Approximate values: calculated results with some random noise added.

Within the approximate HSE06 approximation, the binding energy (positive if they attract) (between neutral defects) for the Sn–H complex (Sn(Si)–H(i)) in quartz (silica) (No. 154) takes the value 1.37 eV.
The entry for Ge on Al's site next to Hf on Al's site in wurtzite AlN (P63mc) records the approximate HSE06 binding energy (positive if they attract) (between neutral defects) as 1.7 eV.
Evaluating the binding energy (positive if they attract) (between neutral defects) for Re on W's site next to interstitial H in 2H-WSe2 (P63/mmc) (remark: the donor level of Re_W is probably too deep) with approximate HSE06 gives about 0.5 eV.
Approximate HSE06 puts the binding energy (positive if they attract) (between neutral defects) for the N–H complex (N(B)–H(i)) in h-boron nitride (No. 194) at 2.71 eV.
Method: approximate HSE06; property: binding energy (positive if they attract) (between neutral defects); structure: the Ca–F complex (Ca(Ga)–F(i)) in gallium nitride (GaN) (remark: Ca_Ga–F_i(0) can rearrange into a lower defect; Ca_Ga–F_i can rearrange into a lower defect; F_i can rearrange into a lower defect); value: 0.82 eV.
With exchange and correlation described by approximate HSE06, the binding energy (positive if they attract) (between neutral defects) for Ge on In's site next to Si on In's site in bixbyite In2O3 (Ia-3) is -0.2 eV.
According to approximate HSE06, the binding energy (positive if they attract) (between neutral defects) for Y on Sn's site next to a vacancy of Sn in alpha-SnO (P4/nmm) equals about 1.68 eV.
Approximate HSE06 puts the binding energy (positive if they attract) (between neutral defects) for the N–Li complex (N(O)–Li(i)) in zinc oxide (ZnO) at 1.5 eV.
Q: What is the approximate HSE06 binding energy (positive if they attract) (between neutral defects) for the Se–Sn complex (Se(P)–Sn(In)) in indium phosphide (InP)? A: -0.68 eV.
When the Sr–Ti complex (Sr(Hf)–Ti(Hf)) in monoclinic ordered Hf0.5Zr0.5O2 (No. 7, an ordered alloy) (remark: the host may rearrange around Sr_Hf–Ti_Hf(0)) is treated with approximate HSE06, the binding energy (positive if they attract) (between neutral defects) is about 0.30 eV.
The predicted binding energy (positive if they attract) (between neutral defects) for Al on Sc's site next to Zr on Sc's site in cubic Sc2O3 (Ia-3), using approximate HSE06, is 0.25 eV.
